Surrogate-model predictions

| Crystal | Symmetry | System | Functional | Migration barrier [eV] |
|---|---|---|---|---|
| tetragonal zirconia | P4₂/nmc | manganese–vacancy pair moving on the zirconium sublattice, tetragonal, q = -3 | ML-predicted r²SCAN | 3.09 |
| hexagonal silicon carbide | P6₃mc | Luᵢ diffusion, 4H, q = +3 | ML-estimated HSE | 2.49 |